omega-phase Ti, dilute-limit In incorporation | ML-r2SCAN | solution energy relative to the elemental solute: -0.6 eV
Mo(110) coating on BaWO4(001) | ML-r2SCAN+rVV10 with HSE06 band edges | barrier height ΦBn: 1.7 eV